Estimates for ideal, clean interfaces

When SrHg(100) grown on Li2Te(111) is calculated with ML-r²SCAN+rVV10 (remark: this method failed a lab check: work of separation), the work of separation (WoS) is 0.7 J/m^2. When the CuAu(101)/WSi2(001) interface is calculated with ML-r²SCAN+rVV10 (remark: this method has passed no lab check, and failed one on pairs that react), the interfacial cleavage energy is 2.8 J/m^2. We ran ML-r²SCAN+rVV10 on RuS2(100) grown on AlAs(110) and found that its work of separation (WoS) is 1.2 J/m^2. We ran ML-r²SCAN+rVV10 on FeNi3(111) grown on Tc(10-10) and found that its work of separation (WoS) is 5 J/m^2.